Estimates from a network trained on simulations for known or invented materials:

[ML-r2SCAN] Y₅Si₃/AlGaN₂(101̄0) contact: interfacial energy = 0.1 J/m^2
[ML-r2SCAN] SrFeSi₂O₆ [#20], (100)-oriented surface: specific surface energy = 1.1 J/m^2
[ML-r2SCAN] TaNiAu [C2/m]: enthalpy of formation = -0.2 eV per atom
[ML-r2SCAN with HSE06 band edges] SrBe₂N₂ [#140], S-on-N substitution (S_{N}), at the allowed chemical potentials that minimize its formation energy (remark: further charges may be stable): E_form (E_F at midgap) = 2.4 eV